# Neural-network predictions (not first-principles results)

[ML-r²SCAN] ordered Cs0.375Rb0.5K0.125F in R-3m, No. 166: directionally averaged lattice thermal conductivity κl at 300 K for a monoisotopic composition (Peierls–Boltzmann equation, r2SCAN) = 1.0 W m⁻¹ K⁻¹
[ML-r²SCAN] V2AlC on BAs(001): γ_int = 1.0 J/m²
[ML-r²SCAN] Nb3Pt on CdTe(110): γ_int = 1.1 J/m²
[ML-r²SCAN+rVV10] non-crystalline Ta2O5-PbO (molar ratio 75.4:24.6) (remark: a learned potential made the glass): E_form = -2.9 eV per atom
[ML-r²SCAN] Dy2NH2 in P-3m1, No. 164: average linear thermal expansivity at T = 300 K = 10 ×10⁻⁶ K⁻¹
[ML-GGA-PBEsol] Ti3AlN2 MAX phase: electrical resistivity at 300 K = 47 μΩ-cm
[ML-r²SCAN+rVV10] amorphous W64Nb27La9 oxide (remark: a learned potential made the glass): ρ = 5.1 g/cm3
[ML-r²SCAN+rVV10 with HSE06 band edges] P-3m1 Sb2Te(0001) on R-3c InF3(01-12) (remark: this method failed a lab check): Schottky barrier to the conduction band = 0.6 eV
[ML-r²SCAN] a-Pd62Ta38 (remark: a learned potential made the glass; the modulus is about 15% above a fully relaxed glass's): E = 121 GPa
[ML-HSE06 + SOC] InGaAs (In content 43.75%)/In0.25Al0.6875Ga0.0625As interface (substrate: InP(001)) (remark: this method failed a lab check): CBM of the second layer relative to the first layer = 0.8 eV
[ML-r²SCAN] SnIn2TeS6 in C2/c, No. 15: shear modulus μ = 15 GPa
[ML-r²SCAN] CrIn2Fe2MoO12 in P21, No. 4: static dielectric constant = 29